{"compound": "tetragonal Ca4BiB2", "space_group": "I-42d, no. 122", "method": "ML-r2SCAN+rVV10", "reflectivity (450 nm) [%]": 35.0}